Machine-learning estimates, not calculations

| Crystal | Space group | Case | Functional | Remark | Result |
|---|---|---|---|---|---|
| monoclinic hafnia | - | Be_Hf–Ti_Hf | ML-HSE06 hybrid DFT | shallow levels aren't counted | double donor level (2+/+) above Ev 0.31 eV |
| monoclinic IGZO | P2/m, #10 | In_Zn–O_i, atomically ordered alloy | ML-predicted HSE06 hybrid DFT | shallow levels aren't counted | transition level (+/−) above Ev 1.97 eV |
| quartz-type germania | - | Cu_Ge–S_O | surrogate HSE06 hybrid DFT | shallow levels aren't counted | triple donor level (3+/2+) above Ev 0.74 eV |
| sapphire (aluminum oxide) | - | defect pair of a C dopant on an O site and a vanadium interstitial | surrogate HSE06 hybrid DFT | shallow levels aren't counted | transition level (6+/5+) above Ev 0.88 eV |
| wurtzite beryllia | - | P_Be–Vac_O | ML-predicted HSE06 hybrid DFT | shallow levels aren't counted | acceptor level (0/−) above Ev 6.46 eV |
| hexagonal lanthana | P-3m1, #164 | Be_i–Cr_i | ML-HSE06 hybrid DFT | shallow levels aren't counted | acceptor level (0/−) above Ev 4.83 eV |
| tetragonal hafnium orthosilicate | I4_1/amd, #141 | Ta_Hf–Vac_O | surrogate HSE06 hybrid DFT | shallow levels aren't counted | transition level (3−/4−) above Ev 7.03 eV |
| ceria (cerium dioxide) | - | Nb_Ce–Nb_Ce | ML-estimated HSE06 hybrid DFT | shallow levels aren't counted | triple donor level (3+/2+) above Ev 0.42 eV |
| β-Si3N4 | P63/m | C on Si's site next to Mg on Si's site | ML-predicted HSE06 hybrid DFT | shallow levels aren't counted | acceptor level (0/−) above Ev 0.94 eV |
| cubic Y2O3 | Ia-3 | Cu on Y's site next to Zn on Y's site | ML-estimated HSE06 hybrid DFT | shallow levels aren't counted | triple acceptor level (2−/3−) above Ev 2.96 eV |
| rutile stannic oxide | - | C_O–W_Sn | ML-HSE06 hybrid DFT | shallow levels aren't counted | double donor level (2+/+) above Ev 1.98 eV |
| cubic diamond (carbon) | - | Ge_C–Vac_C | ML-predicted HSE06 hybrid DFT | shallow levels aren't counted | acceptor level (0/−) above Ev 1.85 eV |
| monoclinic zirconium dioxide | P2_1/c, #14 | W_Zr–Ni_i | ML-predicted HSE06 hybrid DFT | shallow levels aren't counted | triple donor level (3+/2+) above Ev 2.52 eV |
| wurtzite gallium(III) nitride | - | C_N–N_i | ML-predicted HSE06 hybrid DFT | shallow levels aren't counted | acceptor level (0/−) above Ev 2.98 eV |
| rutile TiO2 | P42/mnm | Li on Ti's site next to Sn on Ti's site | ML-predicted HSE06 hybrid DFT | shallow levels aren't counted | transition level (−/3−) above Ev 0.86 eV |
| 4H-silicon carbide | - | Se_C–Vac_Si | ML-HSE06 hybrid DFT | shallow levels aren't counted | donor level (+/0) above Ev 1.28 eV |